# Estimates from a network trained on simulations for real and hypothetical materials

rhombohedral B<sub>3</sub>BiO<sub>8</sub>Sr<sub>2</sub> (R3m, rhombohedral) | ML-r2SCAN | double refraction 0.08